Estimates, from a fitted model

Columns: ML-estimated elastic constant C13 [GPa]; ML-estimated modulus of elasticity [GPa]
Ga₀.₉₈In₀.₀₂ [#166] | 43.1 78
Sr(HO)₂ | 10.4 48
ZrSn₃ [#139] | 55 100
V₅SiNi₃B₈ | 144 400
CeRu1.9Al0.1Si2 | 81 180
Mg₀.₉₇Mn₀.₀₃O₂H₂ | 8.6 90
Ag0.94Mg0.99Cd0.01O2 | 59 150
RbAlS₂ | 17.6 28
SbTe₄ | 21.3 39
GaMoF₅ | 28.5 58
Ti1.65Al0.35 | 70 140
Cr2Se3O12 | 47.4 90
ordered ZnSe₀.₅Te₀.₅ | 47.3 69
Mn₀.₉₈Mg₀.₀₀₈Zn₀.₀₀₂Ca₀.₀₁CO₃ | 75 120
Na3P5O14 | 26.1 59
Ca4TeAs2 | 22.4 71
aluminium monosulfide | 11.1 53
potassium lithium molybdate [#173] | 20.2 36
Mn0.4Fe0.6B1.97 | 119 330
Bi₁.₄Gd₀.₆Te₃ | 27.0 49
LiEuF₄ | 51 90
Ba₂Ti₃S₈ | 27.6 65
Pr₃Ho₂Mg₆Ir₄ | 57 73
VYS₄ | 37.1 57